Surrogate-model predictions

ML-DFT-HSE06 predicts that the Y-Ga pair (Y_Zr–Ga_O) in monoclinic ZrO2 has a binding energy (positive if they attract) (between neutral defects) of 2.95 eV.
ML-estimated DFT-HSE06 gives the F-Hf pair (F_i–Hf_Ga) in InGaZnO4 in P2/m (compositionally ordered alloy) (remark: shallow levels aren't counted) a transition level above valence band (+1/0) of 0.58 eV.
ML-predicted DFT-HSE06 gives the Re-Al pair (Re_Hf–Al_Hf) in ordered Hf0.5Zr0.5O2 in Pc (compositionally ordered alloy) a binding energy (positive if they attract) (Al_Hf(-1) + Re_Hf(0) → Al_Hf–Re_Hf(-1)) of 0.08 eV.
ML-estimated DFT-r2SCAN gives Ca migration by the vacancy mechanism in TiN in Fm-3m (rock-salt, on N's site, paired with a vacancy of N) a migration barrier of 3.41 eV.
surrogate DFT-HSE06 gives the Be-vacancy pair (Be_i–Vac_N) in wurtzite GaN a binding energy (positive if they attract) (v_N(-1) + Be_i(+2) → v_N–Be_i(+1)) of 2.68 eV.
ML-predicted DFT-r2SCAN gives vacancy-assisted diffusion of substitutional Te on O sites in corundum Al2O3 in R-3c (q = +2) a migration barrier of 3.38 eV.
ML-predicted DFT-HSE06 predicts that the O-S pair (O_i–S_Mo) in 2H-MoS2 in P63/mmc (remark: shallow levels aren't counted) has a transition level above valence band (-1/-2) of 1.41 eV.
estimated DFT-r2SCAN gives Pd interstitial migration in zircon-type ZrSiO4 in I41/amd (q = +1) a migration barrier of 0.36 eV.
surrogate DFT-HSE06 predicts that the F-Cu pair (F_O–Cu_Hf) in ferroelectric orthorhombic HfO2 has a binding energy (positive if they attract) (Cu_Hf(0) + F_O(+1) → Cu_Hf–F_O(+1)) of 0.61 eV.
ML-estimated DFT-HSE06 predicts that Sb on Si's site next to interstitial Cr in diamond cubic Si in Fd-3m has a binding energy (positive if they attract) (Sb_Si(+1) + Cr_i(0) → Sb_Si–Cr_i(+1)) of 0.08 eV.
ML-DFT-r2SCAN gives Si interstitial migration in zinc-blende GaP in F-43m (q = +4) a migration barrier of 2 eV.
ML-predicted DFT-r2SCAN predicts that vacancy-assisted diffusion of substitutional Te on O sites in rock-salt MgO in Fm-3m (q = +2) has a migration barrier of 3.37 eV.
ML-predicted DFT-HSE06 gives Cu on Zn's site next to interstitial Te in ZnTe in F-43m (remark: shallow levels aren't counted) a transition level below conduction band (0/-1) of 1.63 eV.
ML-DFT-HSE06 gives the C-As pair (C_N–As_N) in wurtzite AlN (remark: shallow levels aren't counted) a transition level above valence band (+3/+2) of 0.58 eV.
ML-predicted DFT-HSE06 predicts that the Mg-In pair (Mg_Sn–In_Sn) in rutile SnO2 has a binding energy (positive if they attract) (In_Sn(0) + Mg_Sn(+1) → In_Sn–Mg_Sn(+1)) of 0.95 eV.
ML-predicted DFT-HSE06 predicts that the vacancy-As pair (Vac_P–As_P) in cubic InP in F-43m (remark: shallow levels aren't counted) has a transition level below conduction band (+1/-1) of 0.28 eV.